Estimated by a model fitted to DFT

With estimated HSE06, we obtain for interstitial H next to W on the Hf sublattice in polar orthorhombic HfO2 an equilibrium binding energy at mid-gap of 0.01 eV.